Estimated by a model fitted to DFT

crystal  space group  system  theory  remark  result
monoclinic ZrO2  #14  Cu_{Zr}-Sr_{Zr} complex  estimated hybrid DFT (HSE06)  shallow levels aren't counted  trap level E_t − E_v (2-/3-) 1.83 eV
cubic diamond (C)  -  N_{C}-Zn_{C} complex  ML-hybrid DFT (HSE06)  -  complex binding energy for N_{C}[+] + Zn_{C}[0] ⇌ (N_{C}–Zn_{C})[+] (isolated defects minus complex) 2.66 eV
α-quartz SiO2  -  Ge_{Si}-Be_{i} complex  ML-hybrid DFT (HSE06)  -  complex binding energy for Ge_{Si}[0] + Be_{i}[+] ⇌ (Ge_{Si}–Be_{i})[+] (isolated defects minus complex) 1.68 eV
GaN  -  Ca_{Ga}-Co_{i} complex  ML-predicted hybrid DFT (HSE06)  shallow levels aren't counted  trap level E_t − E_v (+/0) 1.95 eV
θ-Al2O3  -  migration of the cobalt interstitial, 3+ charge state  ML-DFT (r2SCAN)  -  migration barrier 1.38 eV
ordered Hf0.5Zr0.5O2  #7  In_{Hf}-H_{i} complex, modeled as an ordered alloy  estimated hybrid DFT (HSE06)  -  complex binding energy for In_{Hf}[-] + H_{i}[+] ⇌ (In_{Hf}–H_{i})[0] (isolated defects minus complex) 0.38 eV
h-BN  -  C_{N}-Si_{B} complex  ML-estimated hybrid DFT (HSE06)  shallow levels aren't counted  acceptor ionization energy (0/-) 4.93 eV
SiC  F-43m  Mo migration by the interstitial mechanism, 3C, charge +2  ML-estimated hybrid DFT (HSE06)  -  migration barrier 2.59 eV
rock-salt ZrN  -  vacancy-assisted diffusion of substitutional silicon on nitrogen sites  ML-estimated DFT (r2SCAN)  -  migration barrier 4.18 eV
AlN  -  Ge_{Al}-Ta_{Al} complex  surrogate hybrid DFT (HSE06)  -  complex binding energy for Ge_{Al}[+] + Ta_{Al}[2+] ⇌ (Ge_{Al}–Ta_{Al})[3+] (isolated defects minus complex) -1.07 eV
GaP  -  Li_{Ga}-P_{i} complex  ML-predicted hybrid DFT (HSE06)  -  complex binding energy for neutral pair from neutral constituents (isolated defects minus complex) 2.85 eV
HfSiO4  I41/amd  In on Hf's site next to Mn on Hf's site  ML-hybrid DFT (HSE06)  -  complex binding energy for In_{Hf}[-] + Mn_{Hf}[2-] ⇌ (In_{Hf}–Mn_{Hf})[3-] (isolated defects minus complex) -0.64 eV
sinoite (Si2N2O)  -  Li_{Si}-Ni_{Si} complex  ML-hybrid DFT (HSE06)  -  complex binding energy for Li_{Si}[3-] + Ni_{Si}[2-] ⇌ (Li_{Si}–Ni_{Si})[5-] (isolated defects minus complex) -2.17 eV
cubic Sc2O3  -  Ca_{Sc}-Ga_{Sc} complex  estimated hybrid DFT (HSE06)  -  complex binding energy for Ca_{Sc}[-] + Ga_{Sc}[0] ⇌ (Ca_{Sc}–Ga_{Sc})[-] (isolated defects minus complex) 0.17 eV
hexagonal La2O3  P-3m1  Fe on La's site next to Si on O's site  ML-predicted hybrid DFT (HSE06)  -  complex binding energy for Fe_{La}[-] + Si_{O}[0] ⇌ (Fe_{La}–Si_{O})[-] (isolated defects minus complex) 1.87 eV
beta-Ga2O3  #12  As_{O}-Cd_{Ga} complex  ML-estimated hybrid DFT (HSE06)  -  complex binding energy for As_{O}[0] + Cd_{Ga}[-] ⇌ (As_{O}–Cd_{Ga})[-] (isolated defects minus complex) 0.11 eV
ZnSe  -  Cd_{Zn}-Na_{i} complex  surrogate hybrid DFT (HSE06)  -  complex binding energy for Fermi level at the conduction band minimum (isolated defects minus complex) 0.12 eV
monoclinic HfO2  #14  Re_{Hf}-Ti_{Hf} complex  ML-estimated hybrid DFT (HSE06)  shallow levels aren't counted  trap level E_t − E_v (3+/2+) 1.99 eV
GaAs  -  migration of the tungsten interstitial, 4+ charge state  surrogate DFT (r2SCAN)  -  migration barrier 1.81 eV
Ge  -  As_{Ge}-I_{Ge} complex  estimated hybrid DFT (HSE06)  -  complex binding energy for As_{Ge}[+] + I_{Ge}[+] + e⁻ ⇌ (As_{Ge}–I_{Ge})[+] (isolated defects minus complex) 0.7 eV
LaAlO3  R-3c  Cd migration by the interstitial mechanism, rhombohedral, charge +2  surrogate DFT (r2SCAN)  -  migration barrier 1.15 eV
Si  -  P_{Si}-H_{i} complex  ML-predicted hybrid DFT (HSE06)  -  complex binding energy for P_{Si}[+] + H_{i}[+] ⇌ (P_{Si}–H_{i})[2+] (isolated defects minus complex) -0.48 eV
cuprite Cu2O  -  migration of the tin interstitial, 4+ charge state  surrogate hybrid DFT (HSE06)  -  migration barrier 1.07 eV
beta-Si3N4  -  Al_{Si}-Sr_{Si} complex  estimated hybrid DFT (HSE06)  -  complex binding energy for Al_{Si}[-] + Sr_{Si}[2-] ⇌ (Al_{Si}–Sr_{Si})[3-] (isolated defects minus complex) -1.17 eV